Machine-learning estimates for possibly hypothetical materials (not calculations)

ML-r2SCAN+rVV10 with HSE06 band edges gives the Os(0001)/ML SnO contact (remark: this method failed a lab check) an electron barrier of 1.72 eV.

ML-r2SCAN+rVV10 with HSE06 band edges gives Os(0001) on YAlO3(001) (orthorhombic perovskite structure) an electron barrier of 3.67 eV.

ML-r2SCAN with HSE06 band edges gives the ZnO(0001)/Pt interface (remark: this method failed a lab check) an electron barrier of 1.07 eV.

ML-r2SCAN+rVV10 with HSE06 band edges predicts that a P-3m1 CaZn2P2(0001)/P4_12_12 SiO2(001) stack has a valence offset (film less substrate) of 3.77 eV.

ML-r2SCAN+rVV10 gives the (010) surface of Sc2SiO5 in Cmc21 an ionization potential of 7.47 eV.

ML-r2SCAN+rVV10 with HSE06 band edges predicts that an Imma NiFe2O4(100) [spinel (110)]/Fm-3m CaS(100) stack has a valence offset (film less substrate) of -0.38 eV.

ML-r²SCAN gives a neutral Rb vacancy in RbK2(CO3)2 in R-3m (Rb-rich) a formation energy of 4.26 eV.

ML-r2SCAN+rVV10 with HSE06 band edges gives Os(0001)/BaO(110) (rock salt type) an electron barrier of 0.90 eV.

ML-r2SCAN+rVV10 predicts that tantalum magnesium aluminum titanium oxynitride glass (Mg/(Ta+Mg+Al+Ti) = 0.31, Al/(Ta+Mg+Al+Ti) = 0.13, Ti/(Ta+Mg+Al+Ti) = 0.1, N/(N+O) = 0.51) (remark: a learned potential made the glass) has a Young's modulus of 143 GPa.

ML-r²SCAN predicts that Ag3Lu on amorphous HfO2 (remark: a learned potential made the glass) has a unrelaxed work of separation of 2.20 J/m².

ML-r2SCAN+rVV10 predicts that Se0.89As0.07Ge0.04 glass (remark: a learned potential made the glass) has a formation energy of 0.04 eV/atom.

ML-r²SCAN predicts that LaHfF7 in P2_1/c (at 300 K) has an isotopically pure lattice thermal conductivity of 1.19 W/(m K).

ML-r²SCAN gives Fe4Co3Si in Pnma a shear modulus of 95 GPa.

ML-r2SCAN with HSE06 band edges predicts that PdSn4 on AlAs(001) (remark: this method failed a lab check) has an electron barrier of 0.90 eV.

ML-r²SCAN predicts that LaMgAg in P-62m has a resistivity at 300 K of 78 μΩ cm.

ML-r²SCAN gives V3SnC in Cmcm an estimated band gap of 0.00 eV.

ML-r²SCAN predicts that RuSiO4(100) in C2 has a surface energy of 1.06 J/m².

ML-r²SCAN predicts that Sr3MoN4 in C2/c has a mean electron effective mass of 1.17 electron masses.

ML-r²SCAN gives MgSb2O6 in P-31m an electronic permittivity by r2SCAN of 3.53.

ML-r²SCAN predicts that a neutral N vacancy in Lu6ON5 in C2/m (N-rich) has a formation energy of 4.86 eV.

ML-GW (G0W0@r2SCAN) predicts that Na2Cu2TiSe4 in P4_2/mcm has an estimated band gap of 2.25 eV.

ML-r²SCAN predicts that Hf2PdO6(11-3) in P2_1/c has an ionization potential of 6.64 eV.

ML-r2SCAN+rVV10 gives zirconium aluminum lanthanum oxynitride glass (Al/(Zr+Al+La) = 0.24, La/(Zr+Al+La) = 0.21, N/(N+O) = 0.49) (remark: a learned potential made the glass) a density of 5.26 g/cm³.

ML-r²SCAN predicts that LaYBi6Mo4O24 in P-6m2 (at 300 K) has an isotopically pure lattice thermal conductivity of 1.12 W/(m K).